These calculated values have been blurred a little, so none is exact

## 3C-silicon carbide (F4̄3m), sulfur–vacancy pair moving on the silicon sublattice, charge state 0, unpaired electrons: 2
approximate DFT-r2SCAN results
3D migration barrier: 3.95 eV

## rutile titanium dioxide (P4₂/mnm), tin–vacancy pair moving on the titanium sublattice, charge state -4
approximate DFT-HSE06 results
migration barrier along [0 0 1]: 2.55 eV

## Al2O3 (R-3c), Cu migration by the interstitial mechanism, corundum, charge +2, unpaired electrons: 1
approximate DFT-HSE06 results
3D migration barrier: 2.08 eV

## bulk 2H-tungsten disulfide (P6₃/mmc), hydrogen diffusing interstitially, charge state -1
approximate DFT-r2SCAN results
remark: r2SCAN's barrier changed by -0.10 eV from the smaller supercell to the larger, so it may not be converged in the cell's size
migration barrier within the (0 0 1) plane: 0.74 eV

## zircon-type hafnium silicate (I4₁/amd), ruthenium diffusing interstitially, charge state +1, unpaired electrons: 1
approximate DFT-HSE06 results
remark: If the spin changes on the way, to 3 unpaired electrons, the barrier in r2SCAN could be as low as 1.05 eV; If the spin changes on the way, to 3 unpaired electrons, the barrier in HSE06 could be as low as 1.08 eV
migration barrier along [0 0 1]: 1.35 eV